Surrogate-model predictions

{"compound": "triclinic Nb₂Se₉ (010) covered by hexagonal Ti₂InN (0001)", "method": "estimated r²SCAN+rVV10", "remark": "this method failed a lab check: work of separation", "work of separation W_sep [J/m²]": 3.6}